Neural-network predictions (not simulated directly).

formula & space group & case & theory & remark & result \\
\hline
CdSb-type zinc monoarsenide & - & Zn vacancy & ML-HSE & further charges may be stable & trap level E_t − E_v (0/-) 0.00 eV \\
Cs2GaCu12BiO12 & P4_2/nnm & - & ML-r²SCAN & - & formation enthalpy -0.89 eV/atom \\
Ir in Au at 400 K & - & - & ML-r²SCAN & - & free energy of grain boundary segregation -0.07 eV \\
VAs2Rh2WN2 & P4/mmm & - & ML-r²SCAN & - & bulk modulus 214 GPa \\